Output of a DFT surrogate for known or invented materials (not simulated directly):

HfPt15Cr14H16 [P4], (001)-oriented surface / ML-RPBE / adsorption energy of CO calculated with the RPBE functional -1.15 eV
ordered AlSb0.75P0.25 [I-42m], (102)-oriented surface / ML-BEEF-vdW, on RPBE's structures / O adsorption energy (BEEF-vdW) -0.36 eV
Im-3m Nb(110) on R-3m TlBiTe2(0001) / ML-r²SCAN+rVV10 (remark: this method failed a lab check) / ideal work of separation (W_sep) 1.78 J/m²
Sr4P6O19 [P-1] / ML-HSE06 hybrid DFT / high-frequency dielectric constant ε∞ 2.57
MgHf2Ti3C6 [C2/m], (10-1)-oriented surface / ML-r2SCAN meta-GGA / γ_surf 1.64 J/m²
ZrSiTe–monolayer Sb2Te3 interface / ML-r²SCAN+rVV10 / energy per unit area to separate the interface into unrelaxed slabs 0.28 J/m²
c-BN(110)/ScSi interface / ML-r²SCAN with HSE06 band edges (remark: this method failed a lab check) / Schottky barrier Φn 2.94 eV
YRhSn [Pnma], (100) surface / ML-r2SCAN meta-GGA / vacuum work function 2.82 eV